Surrogate-model predictions

At the ML-predicted r2SCAN+rVV10 level, I-4 Zr3Te(100) on Fd-3m Fe3O4(100) shows a work of separation W_sep of 2.74 J/m².

According to ML-predicted r2SCAN+rVV10, ZrTe (112̄0) (P6̄m2) on a CoPt (100) (P4/mmm) substrate has a work of separation W_sep of 3.32 J/m².

According to ML-predicted r2SCAN+rVV10, LaCuO₃ (112̄0) (R3̄c) on a Ti₂AlN (0001) (P6₃/mmc) substrate has a work of separation W_sep of 7.42 J/m².

At the ML-predicted r2SCAN+rVV10 level, AlP (111)A (F4̄3m) on an YOF (0001) (R3̄m) substrate shows a work of separation W_sep of 1.08 J/m².

According to ML-predicted r2SCAN+rVV10, SiO₂ (101) (I4̄2d) on a ZnPdF₆ (0001) (R3̄) substrate has a work of separation W_sep of 1.54 J/m².

At the ML-predicted r2SCAN+rVV10 level, ZnS (110) (F4̄3m) on a ScVO₄ (101) (I4₁/amd) substrate shows a work of separation W_sep of 0.62 J/m².

According to ML-predicted r2SCAN+rVV10, LuTaO₄ (010) (P2/c) on a MgBr₂ (0001) (P3̄m1) substrate has a work of separation W_sep of 0.23 J/m².

At the ML-predicted r2SCAN+rVV10 level, I4/mcm Ta2Ni(110) on P63mc KSnAs(10-10) (remark: this method failed a lab check: work of separation) shows a work of separation W_sep of 2.54 J/m².